# Estimates from a network trained on simulations for known or invented materials (not simulated directly)

formula & method & remark & result \\
\hline
Ge/AlP, coherently strained to (110)-oriented Ge & ML-HSE06 with spin–orbit coupling & this method failed a lab check & conduction band step from Ge to AlP -0.27 eV \\
In$_{0.1875}$Al$_{0.5625}$Ga$_{0.25}$N/AlN, coherently strained to (0001)-oriented GaN & ML-HSE06 with spin–orbit coupling & this method failed a lab check & conduction band step from In$_{0.1875}$Al$_{0.5625}$Ga$_{0.25}$N to AlN 1.32 eV \\